Surrogate-model predictions

## film of hexagonal BaAgSb (11-20) on cubic InSb (111)A
estimated r2SCAN+rVV10 results
work of separation: 0.94 J/m2

## film of fluorite-type NiSi$_2$ (110) on orthorhombic YGe$_3$ (010)
estimated r2SCAN+rVV10 results
work of separation: 2.41 J/m2

## P4/mmm TiAl(101) on P63/mmc MoS2(0001)
estimated r2SCAN+rVV10 results
remark: this method failed a lab check: work of separation
work of separation: 1.17 J/m2

## film of fcc Pd (110) on monoclinic LaTaO$_4$ (100)
estimated r2SCAN+rVV10 results
remark: this method failed a lab check: work of separation
work of separation: 1.51 J/m2

## film of orthorhombic NbB (111) on tetragonal ZnCN$_2$ (110)
estimated r2SCAN+rVV10 results
remark: this method failed a lab check: work of separation
work of separation: 1.32 J/m2

## Pbam Ru5Si3(010) on Pm-3m Ti3InN(100)
estimated r2SCAN+rVV10 results
work of separation: 4.09 J/m2

## film of tetragonal TaMoN (001) on tetragonal HfO$_2$ (001)
estimated r2SCAN+rVV10 results
remark: this method failed a lab check: work of separation
work of separation: 2.37 J/m2

## film of MAX-phase V$_2$GaC (0001) on cubic ZrB$_{12}$ (111)
estimated r2SCAN+rVV10 results
work of separation: 7.65 J/m2

## K(110) on Y-ended YB2(11−21) (aluminium diboride structure)
estimated r2SCAN+rVV10 results
remark: this method has passed no lab check, and failed one on pairs that react
work of separation: 0.58 J/m2

## film of hexagonal Ru (0001) on tetragonal MoO$_2$ (001)
estimated r2SCAN+rVV10 results
work of separation: 2.42 J/m2

## P63/mmc RhTe(10-10) on P-3m1 PdTe2(0001)
estimated r2SCAN+rVV10 results
work of separation: 0.48 J/m2

## Ce (111) on top of N-ended Ta$_2$N (11−21)
estimated r2SCAN+rVV10 results
remark: this method has passed no lab check, and failed one on pairs that react
work of separation: 3.12 J/m2

## Y (0001) on top of Ta-ended Ta$_2$N (0001)
estimated r2SCAN+rVV10 results
remark: this method has passed no lab check, and failed one on pairs that react
work of separation: 3.6 J/m2

## R-3m RbDyO2(10-14) on I-42d CuAlS2(110)
estimated r2SCAN+rVV10 results
work of separation: 0.95 J/m2

## film of CaCu5-type YCo$_5$ (10-10) on orthorhombic Hf$_3$AlN (001)
estimated r2SCAN+rVV10 results
work of separation: 4.36 J/m2

## film of cubic KHgF$_3$ (100) on trigonal HfSe$_2$ (0001)
estimated r2SCAN+rVV10 results
work of separation: 0.34 J/m2